Surrogate-model predictions

ML-estimated r2SCAN+rVV10 gives a tetragonal Ta2B (001)/hexagonal ZrTe (10-10) junction an interface separation energy of 1.9 J m⁻².
ML-estimated r2SCAN+rVV10 predicts that an orthorhombic Ca2Ge (011)/TiO2 (101) [I41/amd] junction has an interface separation energy of 1.7 J m⁻².
ML-estimated r2SCAN+rVV10 predicts that a hexagonal VP (10-10)/tetragonal NbGa3 (101) junction has an interface separation energy of 2.4 J m⁻².
ML-estimated r2SCAN+rVV10 predicts that a monoclinic Ca3V2O8 (11-2)/tetragonal BaCu2O2 (100) junction has an interface separation energy of 0.9 J m⁻².
ML-estimated r2SCAN+rVV10 gives a cubic Pt (100)/orthorhombic Ru5Si3 (100) junction an interface separation energy of 4.7 J m⁻².
ML-estimated r2SCAN+rVV10 predicts that a hexagonal Ti2InN (0001)/monoclinic ZnAs2 (010) junction (remark: this method failed a lab check: work of separation) has an interface separation energy of 2.9 J m⁻².
ML-estimated r2SCAN+rVV10 predicts that a cubic HfRu (111)/orthorhombic NiB (111) junction has an interface separation energy of 4.3 J m⁻².
ML-estimated r2SCAN+rVV10 gives an orthorhombic Nb2B3 (010)/cubic LaTe (100) junction an interface separation energy of 2.1 J m⁻².
ML-estimated r2SCAN+rVV10 gives P4/mmm FePd(001) on Cmcm NbB(111) an interface separation energy of 4.7 J m⁻².
ML-estimated r2SCAN+rVV10 predicts that I41md NbAs(103) on I4/mmm Ba2ZrS4(110) (remark: this method failed a lab check: work of separation) has an interface separation energy of 0.8 J m⁻².
ML-estimated r2SCAN+rVV10 gives a cubic SrHg (100)/orthorhombic Cu3Al (100) junction an interface separation energy of 1.9 J m⁻².
ML-estimated r2SCAN+rVV10 gives a cubic LaMg3 (111)/cubic Cu (100) junction an interface separation energy of 2.3 J m⁻².
ML-estimated r2SCAN+rVV10 gives an orthorhombic CrB4 (001)/rhombohedral B13C2 (0001) junction an interface separation energy of 4.3 J m⁻².
ML-estimated r2SCAN+rVV10 gives a tetragonal GeO2 (100)/cubic CuI (110) junction an interface separation energy of 0.4 J m⁻².
ML-estimated r2SCAN+rVV10 predicts that an orthorhombic AuSn4 (010)/orthorhombic LaRh (010) junction has an interface separation energy of 2 J m⁻².
ML-estimated r2SCAN+rVV10 gives a rhombohedral Pt2Te3 (0001)/cubic PtIn2 (111) junction an interface separation energy of 0.7 J m⁻².
ML-estimated r2SCAN+rVV10 predicts that Fm-3m Co(100) on Fd-3m La2Sn2O7(100) (remark: this method failed a lab check: work of separation) has an interface separation energy of 1.5 J m⁻².
ML-estimated r2SCAN+rVV10 gives an orthorhombic BaZnOS (110)/trigonal CaMg2N2 (0001) junction an interface separation energy of 1.5 J m⁻².
ML-estimated r2SCAN+rVV10 gives I41md TaP(001) on P21/c TaON(100) (remark: this method failed a lab check: work of separation) an interface separation energy of 3.4 J m⁻².
ML-estimated r2SCAN+rVV10 predicts that a monoclinic LaVO4 (010)/tetragonal InGaP2 (112) [zincblende (110)] junction has an interface separation energy of 0.8 J m⁻².
ML-estimated r2SCAN+rVV10 predicts that a cubic InTe (100)/cubic KZnF3 (110) junction (remark: this method failed a lab check: work of separation) has an interface separation energy of 0.4 J m⁻².
ML-estimated r2SCAN+rVV10 gives a cubic LaNi2 (100)/hexagonal WC (10-11) junction an interface separation energy of 3.6 J m⁻².
ML-estimated r2SCAN+rVV10 predicts that an orthorhombic CrB4 (001)/hexagonal NbB2 (0001) junction has an interface separation energy of 5.3 J m⁻².
ML-estimated r2SCAN+rVV10 gives a hexagonal Re (0001)/tetragonal TaO2 (100) junction an interface separation energy of 2.7 J m⁻².